Estimates for ideal, clean interfaces

surrogate r2SCAN+rVV10 run on InP(111)A [F-43m]/AlAs(111)A [F-43m] junction finished: work of interfacial separation = 1.63 J m-2
surrogate r2SCAN+rVV10 run on TiGa3(101) [I4/mmm]/K2PtS2(011) [Immm] junction (remark: this method failed a lab check: work of separation) finished: work of interfacial separation = 0.65 J m-2
surrogate r2SCAN+rVV10 run on NiSb(10-10) [P63/mmc]/HfW2(110) [Fd-3m] junction finished: work of interfacial separation = 3.9 J m-2
surrogate r2SCAN+rVV10 run on CaAg(111) [Cmcm]/TiB(001) [Pnma] junction finished: work of interfacial separation = 2.23 J m-2